RbKGeSe2S [P-1] by ML-HSE => predicted energy gap 2.9 eV
Y3HfSi8 [Pmm2], (0 1 3)-oriented surface by ML-DFT-LDA => surface energy per unit area 1.4 J m⁻²
amorphous Sb27Se73 by ML-r2SCAN+D3 (remark: a learned potential made the glass) => formation energy per atom (ΔE_f) -0.1 eV/atom
Sr3Te2S [Immm], (121) surface by ML-r2SCAN+rVV10 => surface energy per unit area 0.5 J m⁻²
MgZnO2 on an AlGaAs2 substrate by ML-r2SCAN with hybrid band edges (remark: a learned potential made the glass; this method failed a lab check) => electron tunneling barrier -0.4 eV
Ag2Mn2TiO5 [C2/m] by ML-r2SCAN+U => formation energy per atom -1.9 eV/atom
Sr2GeAs4S12 [P1], temperature: 300 by ML-r2SCAN+rVV10 => average lattice thermal conductivity κ_L at 300 K without isotope scattering (Boltzmann transport equation, r2SCAN) 0.5 W/(m K)
PdGa5 deposited on boron arsenide (110) by ML-r²SCAN => areal energy density of the interface 0.8 J m⁻²
CdBrCl [Pnma], (0 0 1)-oriented surface by ML-r2SCAN+rVV10 => valence band maximum below the vacuum level 7.6 eV
trigonal nickel ditelluride (0001) deposited on cubic barium stannate (100) by ML-r2SCAN+rVV10 (remark: this method failed a lab check) => work of interfacial separation 0.6 J m⁻²
thallium(0001)–potassium chloride (001) (rock salt type) interface by ML-r2SCAN+rVV10 with HSE06 band edges => n-type Schottky barrier 2.5 eV
W3Po7O20 [C2/c], neutral oxygen vacancy (V_O), μ_O at the O-rich limit by ML-r²SCAN => formation energy E_f 2.8 eV
Pm-3m RuAl(110) on Cc Cu2GeS3(010) by ML-r2SCAN+rVV10 (remark: this method failed a lab check) => work of interfacial separation 2.5 J m⁻²
Y3MnInS7 [P63] by ML-r2SCAN+rVV10 => bulk modulus 64 GPa
BrN3F12 [P4/n] by ML-HSE => predicted energy gap 4.9 eV
CsRbCa2HfSb2O10 [P21] by ML-r²SCAN => shear modulus μ 43 GPa
LiBiSe2 [R-3m] by ML-r²SCAN => conduction-band effective mass 0.23 m_0
Ti3MoN6 [R3] by ML-r²SCAN => predicted energy gap 1.1 eV
TiSbS4 [C2/m], (1 7 1)-oriented surface by an ML model of the study of adsorption in HSE06+D4 (starting from r2SCAN's structures) => ΔE_S* (HSE06+D4) 0.4 eV
α-Ti2Se, (1 0 0)-oriented surface by ML-RPBE => ΔE_N (RPBE) -2.6 eV
TmMgRbTe3 [C2221] by ML-r2SCAN, without spin-orbit coupling, over all directions => conduction-band effective mass 0.6 m_0
a-Ga9As59Te7Se25 (at.%) by ML-r2SCAN+D3 (remark: a learned potential made the glass) => formation energy per atom (ΔE_f) 0.0 eV/atom
Sr20La2Al9Pt7 [P63/mmc] by ML-r²SCAN => ω_p 1.4 eV
amorphous Fe43W38La19 oxide by ML-r2SCAN+rVV10 (remark: a learned potential made the glass) => ρ 6.0 g/cm3